Estimates, from a fitted model

For each compound: ML-estimated modulus of compression [GPa]; ML-estimated thermal conductivity [W/(m K)]; ML-estimated formation enthalpy [eV/at.]
Ho<sub>2</sub>P<sub>4</sub>O<sub>13</sub> is 72, 3.18, -3.05
NaEuFe4As4 is 56, 2.22, -0.49
C<sub>9</sub>H<sub>7</sub>FeO<sub>3</sub> is 15.2, 3.08, -0.23
magnesium vanadium carbide MgV<sub>3</sub>C is 147, 19.3, -0.29
intermetallic NiRu<sub>2</sub> is 267, 59, 0.06
Al0.16Fe0.84O2H is 140, 5.8, -1.63
CuP<sub>1.2</sub>Nb<sub>0.8</sub>O<sub>6</sub> is 64, 3.17, -2.26
RbAlGe is 29.7, 3.28, -0.29
Zr3V2.94Fe0.06O is 155, 3.23, -0.89
H<sub>2</sub>MoO<sub>4</sub> is 29.1, 2.44, -1.53
Hg2GaNbN4 is 132, 3.58, -0.16
BrCuO<sub>7</sub>Ta<sub>2</sub>Y is 91, 2.45, -2.79
ZnH2 is 23.2, 5.01, 0.04
KGaSi<sub>2</sub>O<sub>6</sub> is 75, 3.83, -2.84
Ca0.9215Sr0.0485Ti0.52Si1.5O5 is 125, 2.64, -3.28
indium chromium sulfide InCrS<sub>3</sub> is 64, 2.02, -0.82
neodymium gallium sulfide Nd<sub>2</sub>Ga<sub>4</sub>S<sub>9</sub> is 64, 1.31, -1.44
Sb4IBr3O4 is 25.9, 1.13, -1.07
MnAgF₄ is 47.9, 1.37, -2.22
iridium nitride Ir<sub>3</sub>N is 349, 41.7, 0.24
strontium manganese oxide SrMn<sub>2</sub>O<sub>3</sub> is 112, 3.56, -2.37
Cs<sub>2</sub>KH<sub>6</sub>N<sub>3</sub> is 16.0, 1.34, -0.33
EuN2C is 66, 6.0, -0.95
intermetallic CrNbNi is 207, 9.9, -0.14
rhodium lanthanum oxide RhLa<sub>2</sub>O<sub>4</sub> is 141, 2.91, -2.91
dimanganese nitride (Mn<sub>2</sub>N) is 144, 10.5, -0.38
Cs<sub>2</sub>MnHF<sub>5</sub> is 25.9, 0.91, -2.75
SrPYO (P6<sub>3</sub>mc) is 81, 3.21, -2.56
Tm<sub>2</sub>Si<sub>4</sub>CN<sub>6</sub> is 168, 7.3, -1.42
LiScV4Cr4O18 is 100, 3.37, -2.53